Estimated by a model fitted to DFT

Q: What does estimated r²SCAN+rVV10 give for the TaGe2 (10-11)/hexagonal Co (10-10) interface?
A: The work of separation W_sep is 3.52 J/m2.

Task: estimate the estimated r²SCAN+rVV10 result for the B-terminated TaB2 (0001)/Fe (110) interface (remark: this method has passed no lab check, and failed one on pairs that react).
Answer: work of separation W_sep 4.37 J/m2

Q: What does estimated r²SCAN+rVV10 give for the Nb2Se3 (10-1)/BaTe2 (112) interface (remark: this method failed a lab check: work of separation)?
A: The work of separation W_sep is 0.61 J/m2.

Task: estimate the estimated r²SCAN+rVV10 result for the HfSiS (001)/CdP2 (010) interface (remark: this method failed a lab check: work of separation).
Answer: work of separation W_sep 0.39 J/m2

Q: What does estimated r²SCAN+rVV10 give for the PtSe2 (0001)/Os (10-10) interface?
A: The work of separation W_sep is 1.72 J/m2.

Task: estimate the estimated r²SCAN+rVV10 result for the SmRh (100)/cubic GaN (110) interface (remark: this method failed a lab check: work of separation).
Answer: work of separation W_sep 2.84 J/m2

Q: What does estimated r²SCAN+rVV10 give for Cmcm ZrSi2(010) on Cmcm ZrSi(001)?
A: The work of separation W_sep is 3 J/m2.

Q: What does estimated r²SCAN+rVV10 give for the Cd (0001)/TaNi2 (110) interface?
A: The work of separation W_sep is 2.47 J/m2.